Rough figures, taken from calculations and perturbed at random.

For the sulfur impurity replacing germanium at site 8, surrounded by 4 Ti and 2 Ge, inside the amorphous Ti0.50(Si,Ge)0.50 film contacting Si0.5Ge0.5 (wide sample 3), the approximate HSE06 with spin–orbit coupling segregation energy from the bulk is about -3.36 eV.
This section concerns S substituting for Ge in plane 4 (site 4, 3 Ge and 1 Si neighbors) at the a-Ti0.50(Si,Ge)0.50/Si0.5Ge0.5 interface, sample 2, whose segregation energy from the bulk in approximate r²SCAN (VASP, relaxed) is about -0.3 eV.
For Se_Ge on the film side of the a-Ti0.50(Si,Ge)0.50/Si0.5Ge0.5 contact (wide sample 3, site 3, neighbors: 4 Ti + 3 Si), the segregation energy from the bulk expected from approximate r²SCAN (VASP, unrelaxed) is -1.48 eV.
The table lists the approximate HSE06 with spin–orbit coupling segregation energy from the bulk for substitutional B on Si site 1, coordinated by 2 Ti and 4 Si, on the film side of the interface between Si and amorphous Ti0.50Si0.50 (wide sample 4) as about -1.5 eV.
